Estimates, from a fitted model

Columns: ML-estimated polycrystalline bulk modulus [GPa]; ML-estimated enthalpy of formation from the elements [eV/atom]; ML-estimated average atomic volume [Å³]
Si2Ni2AsOs2 215, -0.35, 13.02
Ta2InC (P6_3/mmc, hexagonal) 205, -0.44, 15.37
Lu16Sn13 71, -0.73, 25.8
SN0.2Au0.8 39.6, 0.13, 20.6
CrRhNi 199, -0.07, 12.54
ReZn22 89, -0.05, 15.01
TmHSeO5 78, -1.95, 11.80
YInSi2O7 156, -3.09, 12.24
PdRuO4 (Pbcn, orthorhombic) 201, -0.81, 10.75
KLiCu3 33.7, 0.06, 19.66
K8Fe2O7 42.2, -1.65, 19.02
V4SiBi2 85, -0.24, 17.74
Cs3Fe2Se4 17.5, -1.02, 34.2
SrRe2PdO10 36.9, -1.74, 15.60
CsBi2F7 36.2, -2.52, 17.94
EuFe2As0.45P1.55 57, -0.87, 16.61
Mg0.1Mn0.9Cr2O4 199, -2.38, 10.69
Fe2.7Ni0.3P (I-4, tetragonal) 172, -0.35, 11.48
LuSbAu2 101, -0.65, 20.9
KMnLaO4 107, -2.70, 13.41
GdNi4Cd 132, -0.32, 14.63
WSi0.15B3.85 268, -0.24, 8.30
SrPr2Fe2O7 153, -2.88, 12.85
S2Mo3N 151, -0.59, 14.52